Predictions of a model fitted to DFT for possibly hypothetical materials

Within ML-r2SCAN+rVV10, glassy Si₀.₆₈Zr₀.₂₂Al₀.₁O₁.₉₅ (remark: a learned potential made the glass) is found to have a Young's modulus of 72 GPa.

A vacant O site (Vac_O) in monoclinic SrGa₂O₄ (P2₁, monoclinic) was studied in ML-r2SCAN with HSE06 band edges (remark: further charges may be stable), where its transition level above valence band (+1/0) equals 2.50 eV.

monoclinic C₁₅H₁₈O₅ (P2₁, monoclinic) was studied in ML-r2SCAN+rVV10, where its shear modulus equals 5.5 GPa.

rhombohedral Na₂SnI₆ (R3̄, rhombohedral) was studied in ML-HSE06, where its predicted band gap equals 1.63 eV.

Within an ML model of a learned potential, glassy Si₀.₆₄La₀.₂₁Ta₀.₁₅O₁.₉₇ is found to have a density of 3.90 g/cm³.

glassy Te₀.₄₄Sn₀.₃Se₀.₂₆ was studied in ML-r2SCAN+rVV10 (remark: a learned potential made the glass), where its Young's modulus equals 22.5 GPa.

Within ML-r2SCAN+rVV10, Pna21 BeSiN2(010) on Pmc21 ScAlN2(100) [wurtzite (11-20)] (remark: this method failed a lab check) is found to have a work of separation of 2.79 J/m².

Within ML-r2SCAN, the interface between crystalline Pb₃Be and a-HfO₂ (remark: a learned potential made the glass) is found to have a unrelaxed work of separation of 0.92 J/m².